crystal; space group; method; reflectance at 550 nm [%]
Ca2RhCo4Ge3; P-4m2; ML-r²SCAN; 54.6